Calculated results with some random noise added

approximate HSE06 gives the N_Si–C_i pair in Si a pair binding energy (neutral pair from neutral constituents, positive means attraction) of 3.56 eV.